formula	symmetry	functional	shear modulus [GPa]
monoclinic Re₃RuIr₂	C2/m, No. 12	ML-r²SCAN	234
Mn2Zn6Sb2AsPd10	R3	ML-r²SCAN	29.4
Ca3Al6FeGe2O18	P-1	ML-HSE06	63
tetragonal LaTaOSe₂	P4/nmm, No. 129	ML-r2SCAN+rVV10	39.2
monoclinic KCu₂Sc₃Se₆	C2/m, No. 12	ML-r2SCAN+rVV10	29.1
tetragonal Mg₂HfO₄	P4₁22, No. 91	ML-r2SCAN+rVV10	74
triclinic RuAu₃P₃	P1, No. 1	ML-r²SCAN	40.2
rhombohedral Mo₃S₃Br	R3̄, No. 148	ML-r2SCAN+rVV10	28.5
trigonal Hf₃RuCu₂	P3̄m1, No. 164	ML-r²SCAN	57
Ti2AlSi2	P4/mbm	ML-r²SCAN	91
hexagonal HoRh₂	P6/mmm, No. 191	ML-r²SCAN	49
hexagonal Ca₃AlMn₈	P6/mmm, No. 191	ML-LDA	43.6